Note: every value here is a machine-learned estimate of the named method's result; none was calculated or measured. Some random noise has been added.

Based on ML-estimated r2SCAN, the energy of segregation (dopant at the optimal interface site minus dopant in the semiconductor) for C at an interstitial site at the interface of Si(001) with an overlayer of ZrNi3 (remark: an idealized interface) is estimated at about -2.7 eV.
System: Rh(001) in contact with ZrSiO4(101) (zircon structure) across an interface containing 9.3e14 atoms/cm² of Cl (remark: this method failed a lab check: a work of adhesion's change between two substrates); functional: ML-estimated r2SCAN+rVV10; film-substrate work of separation (including relaxation, with the impurity remaining on the surface where it is more stable): about 0.5 J/m2.
Note on the Fe_Be substitutional defect immediately neighbouring the Ni interstitial in wurtzite BeO (remark: all defects neutral): pairwise binding energy with ML-estimated HSE06 is about 2.6 eV.
The ML-estimated r2SCAN result for the interface segregation energy of one Te atom in place of a host Si atom at the HfGe/Si(110) interface (remark: an idealized interface) is -2.6 eV.
Within the ML-estimated HSE06 approximation, the association energy (energy released on pairing, with all species neutral) for the Ta_i defect paired with interstitial vanadium at nearest-neighbour distance in zinc-blende ZnTe takes the value 2.18 eV.
With ML-estimated r2SCAN, the interfacial segregation energy for the PdGe/Si(001) interface with Mo at an interstitial site (remark: an idealized interface) is -1.9 eV.
Next is the nearest-neighbour pair of Al on a host lattice site and a single S interstitial in germanium, where ML-estimated HSE06 puts the neutral binding energy (referenced to the two isolated neutral defects, positive if pairing is favoured) at 0.8 eV.
